Surrogate-model predictions

Formula, Method, Remark, Ideal work of separation (W_sep) [J m⁻²]
film of trigonal TiSe2(0001) on tetragonal TaMoN(001), surrogate r2SCAN+rVV10, -, 1.39
I4/m Ta4N5(100) on P-6m2 NbN(10-10), surrogate r2SCAN+rVV10, -, 2.31
film of cubic NbO(100) on body-centered cubic Na(111), surrogate r2SCAN+rVV10, -, 1.29
film of rhombohedral BaGeF6(11-20) on rhombohedral Bi2Se3(0001), surrogate r2SCAN+rVV10, -, 0.17
film of face-centered cubic Rh(110) on monoclinic Bi2In4S9(100), surrogate r2SCAN+rVV10, this method failed a lab check: work of separation, 1.7
film of hexagonal C(0001) on hexagonal MoP(10-11), surrogate r2SCAN+rVV10, -, 0.59
film of trigonal Si3N4(10-10) on B2 TlCl(110), surrogate r2SCAN+rVV10, -, 1.6
film of body-centered cubic Mo(100) on α-Ti3AlC2(0001), surrogate r2SCAN+rVV10, -, 4.25
film of α-Ta(100) on tetragonal CuAu(101), surrogate r2SCAN+rVV10, -, 3.78
film of tetragonal NbP(101) on cubic SrF2(110), surrogate r2SCAN+rVV10, this method failed a lab check: work of separation, 0.56
film of tetragonal MnIr(110) on α-B6O(01-12), surrogate r2SCAN+rVV10, this method failed a lab check: work of separation, 3.63
P63/mmc Be(0001) on Cmcm TiSi2(001), surrogate r2SCAN+rVV10, -, 2.43
film of C11b TaNi2(001) on hexagonal Zr5Si3(10-10), surrogate r2SCAN+rVV10, -, 4.42
film of tetragonal Nb4N5(001) on α-W(100), surrogate r2SCAN+rVV10, -, 5.11
film of cubic V3Si(111) on cubic CoSi2(111), surrogate r2SCAN+rVV10, -, 5.04
film of orthorhombic perovskite NdRhO3(100) on hexagonal GaN(11-20), surrogate r2SCAN+rVV10, -, 2.02
Fm-3m Al(111) on P-4m2 AlInAs2(001) [zincblende (100)], surrogate r2SCAN+rVV10, this method failed a lab check: work of separation, 0.94
film of hexagonal WC(10-10) on cubic BeS(110), surrogate r2SCAN+rVV10, this method failed a lab check: work of separation, 0.96
film of cubic HfO2(111) on SnSe(100) [Pnma], surrogate r2SCAN+rVV10, -, 0.4
film of orthorhombic PtGe(001) on trigonal Ag2BaS2(0001), surrogate r2SCAN+rVV10, this method failed a lab check: work of separation, 1.13
film of tetragonal Ba2CaWO6(110) on tetragonal AgGaS2(101), surrogate r2SCAN+rVV10, -, 1.08
Pm-3m Cu3Au(110) on R3m NiS(11-20), surrogate r2SCAN+rVV10, -, 1.86
film of WC-type ZrTe(10-11) on trigonal ZrSe2(0001), surrogate r2SCAN+rVV10, this method failed a lab check: work of separation, 1.35
I4/m Nb5Te4(110) on Pm-3n W(100), surrogate r2SCAN+rVV10, -, 2.47